According to ML-r²SCAN, Ca8Pt3Zn2 (Cmmm) has a real part of the dielectric function at 633 nm of -9.2.

According to ML-r²SCAN, Ga3Ru2Ba (Cmcm) has a real part of the dielectric function at 633 nm of -5.0.

According to ML-r²SCAN, ZnAgNiSc (F-43m) has a real part of the dielectric function at 633 nm of -4.3.

According to ML-r²SCAN, AuZr (Pm-3m) has a real part of the dielectric function at 633 nm of -5.9.

At the ML-r2SCAN+rVV10 level, Ca2NiBi6Se13 (Ibam) shows a real part of the dielectric function at 633 nm of 11.7.

According to ML-r2SCAN+rVV10, Ba2Bi3Sb2 (C2/m) has a real part of the dielectric function at 633 nm of -0.5.

According to ML-r²SCAN, LaFe11SiPt14 (P1) has a real part of the dielectric function at 633 nm of -0.8.

At the ML-r²SCAN level, Al2Au2AgY (P-3m1) shows a real part of the dielectric function at 633 nm of -8.6.

At the ML-r²SCAN level, GaPt9Cr2 (P4/mmm) shows a real part of the dielectric function at 633 nm of -1.5.

At the ML-r²SCAN level, GaCa8Si2 (C2/m) shows a real part of the dielectric function at 633 nm of 1.5.

At the ML-r²SCAN level, Au2MnGe (Fm-3m) shows a real part of the dielectric function at 633 nm of -4.1.

At the ML-r²SCAN level, Ga2Zn3Cu6 (C2/m) shows a real part of the dielectric function at 633 nm of -14.7.